Estimated by a model fitted to DFT

When the Lu_W-B_W complex in 2H-WS2 in P63/mmc is calculated with ML-predicted HSE06, the pairing energy (positive if bound) for Fermi level in the middle of the gap is 0.13 eV.
We ran ML-estimated HSE06 on the Ni_i-S_O complex in m-HfO2 (remark: shallow levels aren't counted) and found that its (-1/-2) thermodynamic transition level below the conduction band edge is 0.34 eV.
When Ba on Zr's site next to Zn on Zr's site in HfZrO4 in Pc (an ordered alloy) is calculated with estimated HSE06, the pairing energy (positive if bound) for Ba_Zr⁰ + Zn_Zr⁻¹ → (Ba_Zr–Zn_Zr)⁻¹ is 1.4 eV.
We ran estimated r²SCAN on interstitial As diffusion in corundum Al2O3 (neutral) and found that its migration barrier is 1.61 eV.
We ran ML-predicted HSE06 on the Pd_Si-F_C complex in 4H-SiC (remark: shallow levels aren't counted) and found that its (+2/+1) thermodynamic transition level above the valence band edge is 0.67 eV.
We ran surrogate r²SCAN on interstitial Hf diffusion in bixbyite Y2O3 (+4 charge state) and found that its migration barrier is 2.04 eV.
When the C_i-Mo_Si complex in diamond cubic Si in Fd-3m is calculated with ML-HSE06, the pairing energy (positive if bound) for Mo_Si⁺¹ + C_i⁰ → (Mo_Si–C_i)⁺¹ is 1.3 eV.
When Cu on Si's site next to Hf on Si's site in alpha-quartz SiO2 in P3221 is calculated with ML-estimated HSE06, the pairing energy (positive if bound) for Cu_Si⁻³ + Hf_Si⁰ → (Cu_Si–Hf_Si)⁻³ is 0.4 eV.
When the Y_La-Mo_La complex in hexagonal La2O3 is calculated with ML-estimated HSE06 (remark: shallow levels aren't counted), the (+3/+2) thermodynamic transition level above the valence band edge is 2.33 eV.
When the Zn_Ga-O_Zn complex in monoclinic ZnGaInO4 in P2/m (chemically ordered alloy) is calculated with ML-HSE06 (remark: shallow levels aren't counted), the (+2/+1) thermodynamic transition level below the conduction band edge is 2.87 eV.
When the H_i-Y_Ga complex in wurtzite GaN in P63mc is calculated with estimated HSE06, the pairing energy (positive if bound) for neutral pair from neutral constituents is 0.54 eV.
We ran ML-r²SCAN on In migration by the vacancy mechanism in GeO2 in P42/mnm (rutile, on Ge's site, paired with a vacancy of Ge, charge -5) and found that its migration barrier is 2.54 eV.
When the C_N-As_N complex in wurtzite AlN in P63mc is calculated with ML-estimated HSE06, the pairing energy (positive if bound) for As_N⁺¹ + C_N⁺¹ → (As_N–C_N)⁺² is 1.78 eV.
We ran surrogate HSE06 on the Co_i-P_C complex in diamond (C) and found that its pairing energy (positive if bound) for P_C⁺¹ + Co_i⁰ → (P_C–Co_i)⁺¹ is 0.05 eV.
We ran ML-HSE06 on the Na_i-C_B complex in cubic BN and found that its pairing energy (positive if bound) for neutral pair from neutral constituents is 2.77 eV.
We ran surrogate r²SCAN on Be-vacancy-assisted migration of Be-site Hf in wurtzite BeO (neutral) and found that its migration barrier is 2.86 eV.
When the Si_W-Al_W complex in 2H-WSe2 in P63/mmc is calculated with ML-estimated HSE06, the pairing energy (positive if bound) for Al_W⁻² + Si_W⁻¹ → (Al_W–Si_W)⁻³ is -0.23 eV.
We ran ML-estimated r²SCAN on interstitial Ta diffusion in zincblende GaAs (+2 charge state) and found that its migration barrier is 1.9 eV.
When Nb on Zr's site next to Nb on Zr's site in monoclinic ZrO2 in P21/c is calculated with surrogate HSE06 (remark: shallow levels aren't counted), the (+2/+1) thermodynamic transition level above the valence band edge is 3.6 eV.
We ran estimated HSE06 on a vacancy of Sc next to interstitial Cl in cubic Sc2O3 in Ia-3 and found that its pairing energy (positive if bound) for V_Sc⁻³ + Cl_i⁰ → (V_Sc–Cl_i)⁻³ is 1.34 eV.
When S on P's site next to interstitial N in zinc-blende InP in F-43m is calculated with ML-estimated HSE06 (remark: shallow levels aren't counted), the (+1/0) thermodynamic transition level above the valence band edge is 0.28 eV.
When interstitial Pd diffusion in rutile TiO2 (neutral) is calculated with ML-estimated r²SCAN, the migration barrier is 0.8 eV.
We ran surrogate HSE06 on the N_O-Hf_Sn complex in tetragonal rutile SnO2 and found that its pairing energy (positive if bound) for Fermi level in the middle of the gap is -0.2 eV.
When the Ta_Si-Hf_Si complex in β-Si3N4 in P63/m is calculated with surrogate HSE06 (remark: shallow levels aren't counted), the (-2/-3) thermodynamic transition level above the valence band edge is 5.6 eV.